# Predictions of a model fitted to DFT for known or invented materials (not first-principles results)

Crystal  Method  Remark  Result
tetragonal AlInAs2(001) [zincblende (100)]/trigonal CdAs2O6(10-10) heterostructure, coincidence cell 2  ML-r2SCAN+rVV10 with HSE06 band edges  -  valence band offset of AlInAs2 with respect to CdAs2O6 3.92 eV
P42/nmc HfO2(100) on R-3m NaTmS2(10-14)  ML-r2SCAN+rVV10 with HSE06 band edges  4f levels left out  valence band offset of HfO2 with respect to NaTmS2 -2.11 eV
I41/a BaMoO4(101) on P4mm PbTiO3(210)  ML-r2SCAN+rVV10 with HSE06 band edges  -  valence band offset of BaMoO4 with respect to PbTiO3 -2.52 eV
C2/m As2Te3(001) on Fm-3m K2Pt(110), fit 2  ML-r2SCAN+rVV10 with HSE06 band edges  -  valence band offset of As2Te3 with respect to K2Pt 0.66 eV
hexagonal ZnO(10-10)/4H SiC(10-10) heterostructure  ML-r2SCAN+rVV10 with HSE06 band edges  -  valence band offset of ZnO with respect to SiC -1.34 eV
I4/mmm Sr4As2O(001) on I4/mmm K2HgO2(001)  ML-r2SCAN+rVV10 with HSE06 band edges  -  valence band offset of Sr4As2O with respect to K2HgO2 2.77 eV
monoclinic Sr2B2O5(001)/hexagonal InN(11-20) heterostructure  ML-r2SCAN+rVV10 with HSE06 band edges  -  valence band offset of Sr2B2O5 with respect to InN -1.79 eV
trigonal SrMg2Sb2(0001)/orthorhombic BaI2(100) heterostructure  ML-r2SCAN+rVV10 with HSE06 band edges  -  valence band offset of SrMg2Sb2 with respect to BaI2 2.83 eV
scheelite CaWO4(001)/orthorhombic Si2N2O(110) heterostructure  ML-r2SCAN+rVV10 with HSE06 band edges  -  valence band offset of CaWO4 with respect to Si2N2O -1.84 eV
cubic Mg2Ge(110)/fergusonite PrNbO4(22-1) heterostructure  ML-r2SCAN+rVV10 with HSE06 band edges  4f levels left out  valence band offset of Mg2Ge with respect to PrNbO4 4.38 eV
hexagonal CaAgP(10-10)/hexagonal ZnO(10-10) heterostructure  ML-r2SCAN+rVV10 with HSE06 band edges  -  valence band offset of CaAgP with respect to ZnO 2.83 eV
hexagonal Si3N4(10-10)/hexagonal BaAgSb(10-10) heterostructure  ML-r2SCAN+rVV10 with HSE06 band edges  -  valence band offset of Si3N4 with respect to BaAgSb -2.77 eV
tetragonal La2O2Te(101)/tetragonal Ca4As2O(101) heterostructure  ML-r2SCAN+rVV10 with HSE06 band edges  -  valence band offset of La2O2Te with respect to Ca4As2O -0.76 eV
CsCl-type TlCl(110)/zinc-blende AlSb(111)A heterostructure, coincidence cell 3  ML-r2SCAN+rVV10 with HSE06 band edges  -  valence band offset of TlCl with respect to AlSb -2.02 eV
cubic MgSe(100)/hexagonal ZnS(0001)A [4H polytype] heterostructure  ML-r2SCAN+rVV10 with HSE06 band edges  -  valence band offset of MgSe with respect to ZnS 0.51 eV
R-3m Al4C3(0001) on P-1 CaGe2O5(010)  ML-r2SCAN+rVV10 with HSE06 band edges  -  valence band offset of Al4C3 with respect to CaGe2O5 3.69 eV
β-Zr2N2S(0001)/Sb2O2Se(112) (I4/mmm) heterostructure  ML-r2SCAN+rVV10 with HSE06 band edges  -  valence band offset of Zr2N2S with respect to Sb2O2Se -0.56 eV
Pa-3 FeS2(100) on I-4 Cu2ZnSnSe4(100)  ML-r2SCAN+rVV10 with HSE06 band edges  -  valence band offset of FeS2 with respect to Cu2ZnSnSe4 -0.85 eV
orthorhombic perovskite NaMgF3(010)/rhombohedral GeTe(11-20) heterostructure  ML-r2SCAN+rVV10 with HSE06 band edges  -  valence band offset of NaMgF3 with respect to GeTe -5.30 eV
orthorhombic Ag2BaSnS4(001)/fluorite CaF2(110) heterostructure  ML-r2SCAN+rVV10 with HSE06 band edges  -  valence band offset of Ag2BaSnS4 with respect to CaF2 4.63 eV
TiO2(112) (I4_1/amd)/aragonite-type LaBO3(101) heterostructure  ML-r2SCAN+rVV10 with HSE06 band edges  -  valence band offset of TiO2 with respect to LaBO3 -0.70 eV
cubic Cu3VS4(100)/orthorhombic Sr2Ta2O7(010) heterostructure, coincidence cell 2  ML-r2SCAN+rVV10 with HSE06 band edges  -  valence band offset of Cu3VS4 with respect to Sr2Ta2O7 2.18 eV
orthorhombic BaPdS2(110)/orthorhombic FeSe2(010) heterostructure, coincidence cell 2  ML-r2SCAN+rVV10 with HSE06 band edges  -  valence band offset of BaPdS2 with respect to FeSe2 -0.01 eV
hexagonal perovskite Ba5Nb4O15(0001)/cubic RbCl(100) heterostructure  ML-r2SCAN+rVV10 with HSE06 band edges  -  valence band offset of Ba5Nb4O15 with respect to RbCl 0.75 eV
tetragonal La2Pd2O5(110)/orthorhombic Y3TaO7(110) heterostructure  ML-r2SCAN+rVV10 with HSE06 band edges  -  valence band offset of La2Pd2O5 with respect to Y3TaO7 1.11 eV
orthorhombic TlAgTe(100)/orthorhombic CaNb2O4(100) heterostructure  ML-r2SCAN+rVV10 with HSE06 band edges  -  valence band offset of TlAgTe with respect to CaNb2O4 -0.39 eV
Immm CsS(011) on Fm-3m BaSe(100)  ML-r2SCAN+rVV10 with HSE06 band edges  -  valence band offset of CsS with respect to BaSe 0.28 eV
rhombohedral Al2O3(01-12)/zinc-blende ZnTe(110) heterostructure  ML-r2SCAN+rVV10 with HSE06 band edges  -  valence band offset of Al2O3 with respect to ZnTe -3.32 eV
tetragonal ZnGeAs2(101)/rhombohedral Ga2O3(0001) heterostructure  ML-r2SCAN+rVV10 with HSE06 band edges  -  valence band offset of ZnGeAs2 with respect to Ga2O3 2.90 eV
hexagonal BN(0001)/tetragonal PtS(101) heterostructure  ML-r2SCAN+rVV10 with HSE06 band edges  -  valence band offset of BN with respect to PtS -1.16 eV
Immm Rb2PtS2(001) on R32 Ga7Te10(01-12)  ML-r2SCAN+rVV10 with HSE06 band edges  -  valence band offset of Rb2PtS2 with respect to Ga7Te10 0.26 eV
monoclinic LaNbO4(22-1)/trigonal BaMg2As2(0001) heterostructure, coincidence cell 3  ML-r2SCAN+rVV10 with HSE06 band edges  -  valence band offset of LaNbO4 with respect to BaMg2As2 -3.55 eV